Surrogate-model predictions

Task: estimate the ML-r2SCAN+rVV10 result for P63/mmc Er(0001) on Cmcm InBr(010) (remark: this method failed a lab check: work of separation).
Answer: work of separation 1.76 J/m²

Q: What does ML-r2SCAN+rVV10 give for the P6/mmm NbB2 (11-20)/I4/mmm WSi2 (101) interface?
A: The work of separation is 3.14 J/m².

Q: What does ML-r2SCAN+rVV10 give for Pb (001) in contact with ZnGa2O4 (001) (remark: this method failed a lab check: a work of adhesion's change between two substrates)?
A: The work of separation is 0.73 J/m².

Q: What does ML-r2SCAN+rVV10 give for the Fd-3m NdPt2 (110)/P2/c YTaO4 (001) interface (remark: this method failed a lab check: work of separation)?
A: The work of separation is 1.51 J/m².

Task: estimate the ML-r2SCAN+rVV10 result for the Cmcm ZrSi2 (010)/I4/mcm Cr5B3 (001) interface.
Answer: work of separation 6.29 J/m²

Task: estimate the ML-r2SCAN+rVV10 result for the Pm-3n Cr3Si (110)/Fd-3m MgAl2O4 (110) interface (remark: this method failed a lab check: work of separation).
Answer: work of separation 2.07 J/m²

Q: What does ML-r2SCAN+rVV10 give for the Im-3m Ta (110)/Pnma SrHfO3 (010) interface (remark: this method failed a lab check: work of separation)?
A: The work of separation is 1.84 J/m².

Q: What does ML-r2SCAN+rVV10 give for the Pmmn Cu3Ge (001)/Fm-3m LaS (100) interface?
A: The work of separation is 1.73 J/m².